{"compound": "body-centered cubic Mg", "system": "dilute Rh dopant", "method": "ML-DFT-r2SCAN", "heat of solution with respect to the pure elemental solute [eV]": -1.06}
{"compound": "HfAuGe (210)", "space_group": "Pnma, #62", "method": "ML-DFT-r2SCAN", "surface energy [J/m2]": 1.10}